Estimated by a model fitted to DFT

ML-r2SCAN+rVV10 predicts that I-4 Ti3Ge(101) on Pm-3m SrTl(111) has a work of separation of 1.9 J/m2.
ML-r2SCAN+rVV10 predicts that cubic La (111) grown on Hf<sub>2</sub>Te (100) has a work of separation of 1.89 J/m2.
ML-r2SCAN+rVV10 gives a V (110) coating on C54-structured TiSi<sub>2</sub> (001) (remark: this method has passed no lab check, and failed one on pairs that react) a work of separation of 4.94 J/m2.
ML-r2SCAN+rVV10 gives PtSi (011) grown on Rh (100) a work of separation of 4.24 J/m2.
ML-r2SCAN+rVV10 predicts that NiTiO<sub>3</sub> (0001) grown on cubic ZnS (111)B has a work of separation of 1.57 J/m2.
ML-r2SCAN+rVV10 gives KZnF<sub>3</sub> (100) grown on PbSe (100) a work of separation of 0.47 J/m2.
ML-r2SCAN+rVV10 predicts that δ-NbN (100) grown on BaHI (001) (remark: this method failed a lab check: work of separation) has a work of separation of 0.36 J/m2.
ML-r2SCAN+rVV10 predicts that Pm-3m SrMg(100) on Fd-3m ZnCr2O4(100) (remark: this method failed a lab check: work of separation) has a work of separation of 3.6 J/m2.
ML-r2SCAN+rVV10 predicts that Fm-3m Co2MnGe(110) on I-4 ZnIn2Se4(100) (remark: this method failed a lab check: work of separation) has a work of separation of 1.45 J/m2.
ML-r2SCAN+rVV10 predicts that MoP<sub>2</sub> (111) grown on Hf<sub>5</sub>Si<sub>3</sub> (10-11) has a work of separation of 3.15 J/m2.
ML-r2SCAN+rVV10 predicts that Sn (100) grown on NbP (101) has a work of separation of 1.96 J/m2.
ML-r2SCAN+rVV10 gives Mo<sub>3</sub>Te<sub>4</sub> (11-20) grown on Pt<sub>2</sub>Si (100) a work of separation of 1.11 J/m2.
ML-r2SCAN+rVV10 gives Tb (0001) grown on Ir<sub>3</sub>Si<sub>4</sub> (100) a work of separation of 4.06 J/m2.
ML-r2SCAN+rVV10 gives WN (10-10) grown on ZnSe (100) (remark: this method failed a lab check: work of separation) a work of separation of 0.61 J/m2.
ML-r2SCAN+rVV10 gives Pnma Nb2C(100) on P4/mmm Ba2Nb5O9(001) a work of separation of 2.57 J/m2.
ML-r2SCAN+rVV10 gives hexagonal CdS (11-20) grown on KInTe<sub>2</sub> (110) a work of separation of 0.41 J/m2.
ML-r2SCAN+rVV10 gives HfIr<sub>3</sub> (100) grown on NdSb (100) a work of separation of 3.25 J/m2.
ML-r2SCAN+rVV10 predicts that CoSn<sub>2</sub> (100) grown on IrO<sub>2</sub> (110) has a work of separation of 2.08 J/m2.
ML-r2SCAN+rVV10 gives TiSi<sub>2</sub> (111) (Fddd) grown on ThTe (100) a work of separation of 3.45 J/m2.
ML-r2SCAN+rVV10 gives a Be (0001) coating on MgGa<sub>2</sub>O<sub>4</sub> (001) (remark: this method failed a lab check: a work of adhesion's change between two substrates) a work of separation of 0.64 J/m2.
ML-r2SCAN+rVV10 predicts that Mo (100) grown on CaSe (100) (remark: this method failed a lab check: work of separation) has a work of separation of 1.33 J/m2.
ML-r2SCAN+rVV10 gives SrNbO<sub>3</sub> (100) grown on Sm<sub>2</sub>O<sub>2</sub>Se (01-11) (remark: this method failed a lab check: work of separation) a work of separation of 1.86 J/m2.
ML-r2SCAN+rVV10 predicts that Pt<sub>5</sub>Se<sub>4</sub> (001) grown on K<sub>2</sub>Pt (111) (remark: this method failed a lab check: work of separation) has a work of separation of 0.74 J/m2.
ML-r2SCAN+rVV10 predicts that NiAl (110) grown on NaBr (110) (remark: this method failed a lab check: work of separation) has a work of separation of 0.47 J/m2.
ML-r2SCAN+rVV10 predicts that Li (100) grown on Co<sub>2</sub>AlSi<sub>2</sub> (01-11) has a work of separation of 2.02 J/m2.
ML-r2SCAN+rVV10 gives CrB (010) grown on WSi<sub>2</sub> (001) a work of separation of 4.76 J/m2.
ML-r2SCAN+rVV10 gives Fd-3m LaNi2(111) on Fd-3m Si(111) (remark: this method failed a lab check: work of separation) a work of separation of 2.85 J/m2.
ML-r2SCAN+rVV10 predicts that LaZn (110) grown on TmTl (111) has a work of separation of 1.86 J/m2.
ML-r2SCAN+rVV10 predicts that Au (110) grown on ZrSiSe (001) has a work of separation of 0.84 J/m2.
ML-r2SCAN+rVV10 predicts that an Ag (111) coating on TiSi (210) (remark: this method has passed no lab check, and failed one on pairs that react) has a work of separation of 1.99 J/m2.
ML-r2SCAN+rVV10 gives TaON (111) grown on CaHBr (001) a work of separation of 0.35 J/m2.
ML-r2SCAN+rVV10 predicts that Hf (10-10) grown on Al (111) has a work of separation of 3.18 J/m2.